# Machine-learning estimates for possibly hypothetical materials (not calculations)

| Crystal | Symmetry | Case | Functional | Remark | Result |
|---|---|---|---|---|---|
| CaTa11Fe4N8 | P-3m1 | - | ML-r²SCAN | - | shear modulus 131 GPa |
| interface of Ga0.8125In0.1875N with gallium nitride (substrate: Al0.9375Ga0.0625N(0001)) | - | - | ML-HSE06+SOC | this method failed a lab check | conduction-band offset (GaN minus In0.1875Ga0.8125N) 0.6 eV |
| intermetallic Ni3Ir2 | Cmcm, No. 63 | - | ML-r²SCAN | - | predicted bandgap 0.0 eV |
| nickel diarsenate | P21/c, No. 14 | - | ML-r²SCAN | - | shear modulus 59 GPa |
| bilayer InSe | - | - | ML-r2SCAN+rVV10 | this method failed a lab check | energy per unit area required to separate the layers 0.24 J m-2 |
| apatite Ca5P3O12F(0001) on tetragonal magnesium fluoride (110) | - | - | ML-r2SCAN+rVV10 with HSE06 band edges | - | valence-band offset (Ca5P3O12F minus MgF2) 2.6 eV |
| InCrNbO7 | P-3 | - | ML-r²SCAN | - | ε_elec from r2SCAN 4.3 |
| monolayer SnSe on Ag(100) | - | - | ML-r2SCAN+rVV10 | - | work of separation without relaxation 0.9 J m-2 |
| amorphous GeLaSrOxNy (Ge:La:Sr = 72:19:9, O:N = 67:33) | - | - | an ML model of a learned potential | - | dens. 4.6 g/cm³ |
| Pd15Sb | P4/mmm | - | ML-r2SCAN, quasi-harmonic to first order | - | r²SCAN orientation-averaged coefficient of linear thermal expansion at room temperature 12 ×10⁻⁶ K⁻¹ |
| largely disordered La3Nb on amorphous Al2O3 with 4.5 O/nm² between them | - | - | ML-r²SCAN | a learned potential made the glass; this method failed a lab check | Φ_m,eff 3.1 eV |
| GeI4La2Rb2 | I4/mmm, No. 139 | (110) face | ML-BEEF-vdW, on RPBE's structures | - | O adsorption energy (BEEF-vdW) -1.1 eV |
| AsS2 | P21 | O on As's site | an ML model of the study of a defect (r2SCAN+rVV10, against HSE06's band edges) | further charges may be stable | defect formation energy (DFE) with E_F at the center of the band gap, under defect-favoring growth conditions 1.6 eV |
| MnCo2PtN (manganese cobalt platinum nitride) | P4/mmm, No. 123 | (113) face | ML-GGA-PBEsol | - | surface energy γ 2.2 J m-2 |
| cubic indium phosphide (111)B on cubic barium stannate (100) | - | - | ML-r2SCAN+rVV10 with HSE06 band edges | - | valence-band offset (InP minus BaSnO3) 1.7 eV |
| TaVC2 (tantalum vanadium carbide) | I41/amd, No. 141 | (100) face | ML-GGA-PBEsol | - | E_vac − E_F 4.0 eV |
| ClNSi | Pmmn, No. 59 | at 300 K | ML-r2SCAN+rVV10 | - | κ_lat without phonon-isotope scattering 46 W/mK |
| amorphous As0.05Sb0.08Te0.62Se0.25 | - | - | ML-r2SCAN+rVV10 | a learned potential made the glass | Young modulus 19 GPa |
| monolayer GaS on As(0001) | - | - | ML-r2SCAN+rVV10 with HSE06 band edges | this method failed a lab check | Schottky barrier height for electrons 0.8 eV |
| Ba9Ca3Sb2Se15 | C2/c, No. 15 | - | ML-r2SCAN+rVV10 | - | predicted bandgap 2.0 eV |
| LiNb2InC7 (lithium niobium indium carbide) | Imma, No. 74 | - | ML-PBEsol+SOC | - | resistivity ρ at 300 K 28 μΩ-cm |
| titanium monosilicide/F-terminated diamond(110) Schottky contact | - | - | ML-r2SCAN with HSE06 band edges | this method failed a lab check | Schottky barrier height for electrons 0.9 eV |
| AlCdCuF11Sr2 | P312, No. 149 | - | ML-r²SCAN | - | valence-band hole effective mass 43 m_e |
| anhydrous thallium alum | P-3m1, No. 164 | - | ML-HSE | without LO-TO splitting | highest optical phonon frequency at Γ 1319 cm^-1 |